Task: estimate the ML-r2SCAN and r2SCAN+rVV10 result for ordered Mg0.5Zn0.5SnSb2 [I-4, #82].
Answer: total (electronic + ionic) dielectric constant 16

Task: estimate the ML-r2SCAN and r2SCAN+rVV10 result for CsDySiS4 [P212121, #19].
Answer: total (electronic + ionic) dielectric constant 9

Q: What does ML-r²SCAN give for LaZn2PN4 [I-42m]?
A: The total (electronic + ionic) dielectric constant is 17.

Task: estimate the ML-r2SCAN and r2SCAN+rVV10 result for Ba5Na3Li2N5 [C2/c].
Answer: total (electronic + ionic) dielectric constant 23

Q: What does ML-r²SCAN give for Ga2GeSe [I-42d, #122]?
A: The total (electronic + ionic) dielectric constant is 16.

Q: What does ML-r2SCAN and HSE06 give for CsAgPtF6 [P312, #149]?
A: The total (electronic + ionic) dielectric constant is 4.9.

Task: estimate the ML-r2SCAN and r2SCAN+rVV10 result for NaNbS2 [P63/mmc, #194].
Answer: total (electronic + ionic) dielectric constant 12

Task: estimate the ML-r²SCAN result for Sr3Sc2MoO9 [Pmma, #51].
Answer: total (electronic + ionic) dielectric constant 47

Task: estimate the ML-r²SCAN result for KBa2B6NO10 [P-1, #2].
Answer: total (electronic + ionic) dielectric constant 7

Q: What does ML-r2SCAN and r2SCAN+rVV10 give for K3Y2PuS6 [C2/m, #12]?
A: The total (electronic + ionic) dielectric constant is 11.

Task: estimate the ML-r2SCAN+U+rVV10 and HSE06 result for MgC5O12 [C2/m, #12].
Answer: total (electronic + ionic) dielectric constant 4.2

Q: What does ML-r²SCAN give for TlIO3 [R3m, #160]?
A: The total (electronic + ionic) dielectric constant is 21.

Task: estimate the ML-r2SCANh result for RhAsI [Pna21, #33].
Answer: total (electronic + ionic) dielectric constant 16

Q: What does ML-r²SCAN give for BaCa2BeF8 [Pm, #6]?
A: The total (electronic + ionic) dielectric constant is 9.

Task: estimate the ML-r²SCAN result for BaSr2Al2N4 [Cm].
Answer: total (electronic + ionic) dielectric constant 18

Q: What does ML-r2SCAN and r2SCAN+rVV10 give for W3I7 [P21/c, #14]?
A: The total (electronic + ionic) dielectric constant is 7.

Task: estimate the ML-r2SCAN+U and HSE06 result for SrZnNiCl6 [Cm, #8].
Answer: total (electronic + ionic) dielectric constant 7

Q: What does ML-r2SCAN+rVV10 give for TiBe3Cd4Sn8P16 [I-4, #82]?
A: The total (electronic + ionic) dielectric constant is 14.

Q: What does ML-r2SCAN and r2SCAN+rVV10 give for GaSiAsS [P3m1, #156]?
A: The total (electronic + ionic) dielectric constant is 9.

Task: estimate the ML-r2SCAN+rVV10 result for MgSe [P63mc, #186].
Answer: total (electronic + ionic) dielectric constant 7

Q: What does ML-HSE06 give for CaC2O5 [Pc]?
A: The total (electronic + ionic) dielectric constant is 5.8.

Task: estimate the ML-r²SCAN result for LiMnO3 [P21/m].
Answer: total (electronic + ionic) dielectric constant 15

Task: estimate the ML-r2SCAN and r2SCAN+rVV10 result for AgMg2GaSe4 [Cm, #8].
Answer: total (electronic + ionic) dielectric constant 9

Q: What does ML-HSEsol give for La2YTa2VO12 [C2/c, #15]?
A: The total (electronic + ionic) dielectric constant is 17.

Q: What does ML-r²SCAN give for Ca2MgTi2Se5 [R3m, #160]?
A: The total (electronic + ionic) dielectric constant is 19.

Q: What does ML-r2SCAN+U and HSE06 give for Cs2PuTa3O12 [R-3m, #166]?
A: The total (electronic + ionic) dielectric constant is 42.

Task: estimate the ML-r²SCAN result for Li4GdSbO6 [C2].
Answer: total (electronic + ionic) dielectric constant 18

Q: What does ML-r2SCAN+U and HSE06 give for Bi3MgO7 [Pm, #6]?
A: The total (electronic + ionic) dielectric constant is 21.

Q: What does ML-HSEsol give for LiAlSn2Se6 [Cc, #9]?
A: The total (electronic + ionic) dielectric constant is 9.

Task: estimate the ML-r2SCAN and r2SCAN+rVV10 result for Y2S3 [C2/m, #12].
Answer: total (electronic + ionic) dielectric constant 16

Q: What does ML-r2SCAN+rVV10 give for Ga2MoO5 [P-1]?
A: The total (electronic + ionic) dielectric constant is 19.

Task: estimate the ML-r2SCAN and r2SCAN+rVV10 result for SrBr2·6H2O [P321, #150].
Answer: total (electronic + ionic) dielectric constant 7